Estimates, from a fitted model

# ML-estimated elastic constant C12 [gigapascals]; ML-estimated melting point [K]; ML-estimated formation energy [eV per atom]
Ir3Se8 | 55 1366 -0.40
Li6Ca3In2P6 | 27.2 1399 -0.9
Al0.99Ga0.01As | 58 1902 -0.59
TaTiSb | 124 2078 -0.45
Li5As6 | 20.6 894 -0.47
ordered FeSe1.5S1.5 | 24.6 973 -0.36
Al0.736Fe0.064Co6.32N0.88 | 152 1452 -0.14
Sr3MgNb1.8Ta0.2O9 (Pm-3m) | 87 2220 -3.3
Cs2SeBr6 (cesium hexabromoselenate(IV)) | 10.0 899 -1.1
ZrNb2Tl4Ag2S10 | 26.6 1143 -0.8
Sn0.97Sb0.03 | 38.1 506 -0.04
S2PtPd (Pm-3m) | 67 1392 -0.41
Na2Te2O7 | 54 1108 -1.4
ErAsO4 | 46.6 1948 -2.7
Mo0.2As0.8 | 70 1284 -0.19
NbV4 | 131 1966 -0.07